ML estimates for known or invented materials:

ML-r²SCAN gives a (110)-oriented surface of Cs2Ni2W3O12 (P213, #198) a surface energy of 0.51 J/m².
ML-r²SCAN gives the (103) surface of MoSb (P4/nmm) a surface energy of 0.70 J/m².
ML-r²SCAN predicts that a (010)-oriented surface of Cr2NiP3 (C2/m, #12) has a surface energy of 1.41 J/m².
ML-r²SCAN gives a (106)-oriented surface of CaLa2O4 (I-42d, #122) a surface energy of 0.99 J/m².
ML-r2SCAN+U predicts that a (20-1)-oriented surface of Zn6CrCd3N7 (P1, #1) has a surface energy of 0.94 J/m².
ML-r2SCAN+U gives the (02-21) surface of Mg2Fe2WS2O12 (P32) a surface energy of 0.62 J/m².
ML-r²SCAN predicts that a (101)-oriented surface of ErMn2Si2 (I4/mmm, #139) has a surface energy of 1.97 J/m².
ML-GGA-PBEsol predicts that a (101)-oriented surface of LiCoCuSb (P4/nmm, #129) has a surface energy of 0.88 J/m².
ML-r²SCAN predicts that a (01-12)-oriented surface of Tc2ReC3 (R32, #155) has a surface energy of 3.40 J/m².
ML-r2SCAN+rVV10 predicts that a (20-1)-oriented surface of yttrium iodide (YI3) (P21/m, #11) has a surface energy of 0.14 J/m².
ML-r2SCAN+rVV10 predicts that the (001) surface of LaThAs2 (P4/mmm) has a surface energy of 0.98 J/m².
ML-r²SCAN gives the (110) surface of Fe2Ni7 (C2/m) a surface energy of 2.58 J/m².